Machine-learning estimates, not calculations

Within estimated HSE06, a nearest-neighbor pair of La in place of one Al atom and C substituting for N in wurtzite AlN (P63mc) is found to have a complex binding energy with E_F at mid-gap of -0.09 eV.

Within ML-predicted HSE06, the V_Ga-O_i pair in β-Ga2O3 is found to have a binding energy (positive if they attract) (between neutral defects) of 2.35 eV.

Within surrogate HSE06, the Sb_Al substitutional defect as a nearest neighbour of Ge at a site normally held by Al in corundum (Al2O3) is found to have an energy gain upon Ge_Al(-1) + Sb_Al(0) → Ge_Al–Sb_Al(-1) of 0.55 eV.

As on Ge's site next to O on Ge's site in diamond-cubic Ge was studied in ML-predicted HSE06, where its binding energy at E_F = the valence band's top equals 0.53 eV.

Within ML-predicted HSE06, Sn in place of one W atom beside N replacing a Se atom in 2H-WSe2 is found to have a binding energy (attraction positive) for N_Se(0) + Sn_W(0) → N_Se–Sn_W(0) of 0.13 eV.

A pair made of the vanadium interstitial and C substituting for O in B1 magnesium monoxide was studied in ML-predicted HSE06 hybrid DFT, where its binding energy (positive if they attract) (between neutral defects) equals 4.97 eV.

The Ba_Hf-V_Hf complex in o-HfO2 (Pca21) was studied in estimated HSE06, where its energy released by the reaction Ba_Hf(-2) + v_Hf(-4) → Ba_Hf–v_Hf(-6) equals -0.35 eV.

Within ML-predicted HSE06, a complex of a single Fe interstitial and a single H interstitial at nearest-neighbour separation in Hf0.5Zr0.5O2 in hafnia's polar orthorhombic form, with Hf and Zr in alternate (001) planes is found to have a reaction energy gain for Fe_i(-2) + H_i(-1) → Fe_i–H_i(-3) of 0.34 eV.

A complex of Nb substituting for In and one B atom in place of a host In atom at nearest-neighbour separation in zinc-blende InP was studied in estimated HSE06, where its binding energy (positive if they attract) (between neutral defects) equals 0.07 eV.

Ge on Cd's site next to Ti on Cd's site in sphalerite-type CdTe was studied in ML-predicted HSE06, where its binding energy of the neutral pair equals 0.2 eV.

Within ML-HSE06, a nearest-neighbor pair of a Cu_i interstitial and P replacing a Si atom in diamond cubic Si (Fd-3m) is found to have a binding energy, neutral complex from neutral partners of 0.45 eV.

F replacing a Si atom paired with substitutional Na on the C sublattice in 4H-SiC was studied in ML-predicted HSE06, where its binding energy for F_Si(-1) + Na_C(-2) → F_Si–Na_C(-3) equals 3.15 eV.

Ca on the B sublattice with Ba substituting for B as its nearest neighbour in cubic BN was studied in ML-estimated HSE06, where its binding energy associated with Ba_B(+1) + Ca_B(+1) → Ba_B–Ca_B(+2) equals 1.85 eV.

Within ML-predicted HSE06, an extra, interstitial Mn atom beside a missing Ga atom in wurtzite GaN is found to have a pair binding energy at total charge +1 of 4.71 eV.

A complex of substitutional Ga on the As sublattice and interstitial Fe in zinc-blende GaAs was studied in estimated HSE06, where its neutral binding energy equals 1.33 eV.

An extra Cu atom between lattice sites and Re on the La sublattice on neighbouring sites in hexagonal La2O3 (P-3m1) was studied in surrogate HSE06, where its association energy for Re_La(-1) + Cu_i(-1) → Re_La–Cu_i(-2) equals 1.32 eV.

Within ML-HSE06, a complex of a single S atom replacing O and one Y atom in place of a host Si atom at nearest-neighbour separation in alpha-quartz SiO2 (P3221) is found to have a binding energy of the complex formed via S_O(+1) + Y_Si(+2) → S_O–Y_Si(+3) of 4.07 eV.

Within ML-predicted HSE06, the Ca_Zr-O_Zr pair in monoclinic ZrO2 is found to have a binding energy of the -3 complex of 0.39 eV.

A single Ti atom replacing Ga immediately neighbouring Cr at an interstitial site in zinc-blende GaSb was studied in ML-predicted HSE06, where its binding energy (positive if they attract) (Fermi level at the conduction band's bottom) equals 0.33 eV.

A complex of a silicon atom occupying an indium site and a carbon atom at an interstitial site in bixbyite In2O3 (Ia-3) was studied in surrogate HSE06, where its binding energy (positive if they attract) (Si_In(+1) + C_i(0) → Si_In–C_i(+1)) equals 1.61 eV.

Within estimated HSE06, substitutional Se on the C site and one Be atom in place of a host C atom on neighbouring sites in cubic diamond (C) is found to have a charge-conserving binding energy for Be_C(-2) + Se_C(+1) → Be_C–Se_C(-1) of 3.53 eV.

Within surrogate HSE06, interstitial Li next to interstitial Li in zinc-blende AlAs is found to have a binding energy for Li_i(+1) + Li_i(+1) + 2 e⁻ → Li_i–Li_i(0) of -0.05 eV.

Hf on Y's site next to Na on Y's site in cubic Y2O3 (Ia-3) was studied in ML-HSE06, where its binding energy in the neutral charge state equals 4.7 eV.

A complex of sulfur in place of one nitrogen atom and substitutional tantalum on the silicon sublattice in sinoite (Si2N2O) was studied in ML-HSE06, where its E_B (neutral) equals 2.35 eV.